Y4Hf3O12 (P-1)
functional: ML-r2SCAN, of the electrons alone, at long wavelengths
refractive index: 2.00

V2AuIn (P4/mmm)
functional: ML-r²SCAN
width of hyperbolic range: 0.000 eV